Calculated results with some random noise added

crystal & case & theory & remark & transition level above valence band (+6/+4) [eV] \\
\hline
monoclinic HfO2 & 1NN complex of Zr at a site normally held by Hf with the S_O substitutional defect & approximate HSE06 & S_O–Zr_Hf(+6) has rearranged away from the named sites; S_O–Zr_Hf(+6) may not be converged & 0.68 \\